Output of a DFT surrogate for real and hypothetical materials (not calculations).

With ML-r2SCAN+rVV10, we obtain for I41md NbAs(103) on Pm-3m NiAl(111) (remark: this method failed a lab check) a work per unit area to separate the interface into two free surfaces of 2.6 J/m².
With ML-r2SCAN+rVV10, we obtain for P4/nmm BiOCl(001) on Fm-3m NaBr(110), fit 2 (remark: this method failed a lab check) a work per unit area to separate the interface into two free surfaces of 0.2 J/m².
With ML-r2SCAN+rVV10, we obtain for tetragonal Zr3GeO8(001)/hexagonal WC(10-10) (remark: this method failed a lab check) a work per unit area to separate the interface into two free surfaces of 1.6 J/m².
Calculations on R-3m Pt3Te4(0001) on P63/mmc Ti2AlC(0001) with ML-r2SCAN+rVV10 (remark: this method failed a lab check) yield a work per unit area to separate the interface into two free surfaces of 2.7 J/m².
With ML-r2SCAN+rVV10, we obtain for P-3m1 SnS2(0001) on Pmn21 AgCu2PS4(110) (remark: this method failed a lab check) a work per unit area to separate the interface into two free surfaces of 0.3 J/m².
With ML-r2SCAN+rVV10, we obtain for orthorhombic ZrTe5(010)/rhombohedral CsICl2(01-12) (remark: this method failed a lab check) a work per unit area to separate the interface into two free surfaces of 0.2 J/m².
With ML-r2SCAN+rVV10, we obtain for hexagonal Ru(0001)/cubic TiC(100) (remark: this method failed a lab check) a work per unit area to separate the interface into two free surfaces of 3.9 J/m².
With ML-r2SCAN+rVV10, we obtain for Fm-3m NdS(100) on P63/mmc Ti(0001) (remark: this method failed a lab check) a work per unit area to separate the interface into two free surfaces of 2.0 J/m².